In P6$_3$/mcm La$_5$AgSb$_3$ the ML-estimated cell parameter a is 9.7 Å at room temperature.

In P63 Sm3FeAlTe7 the ML-estimated cell parameter a is 10.8 Å at room temperature.

In P4/mbm Nb$_2$MnB$_2$ the ML-estimated cell parameter a is 5.94 Å at room temperature.

In I-43m Hg$_3$Sb$_4$O$_6$F$_6$ the ML-estimated cell parameter a is 6.8 Å at room temperature.